Within ML-r2SCAN, Sr2IrPtGa in P4/nmm is found to have a V/N of 25.6 Å^3/atom.

Within ML-r2SCAN, Sr3La6Be7Cu2Hg2 in R-3m is found to have an intensity reflection coefficient at 550 nm of 59.0 %.

CaTc2AsO4 in C2 was studied in ML-r2SCAN+U and HSE06, where its maximum longitudinal piezoelectric stress coefficient equals 1.33 C m⁻².

Within ML-r2SCAN+U, Mg2MnGeO6 in P21/m is found to have a ΔE to next VB (same spin) of 0.014 eV.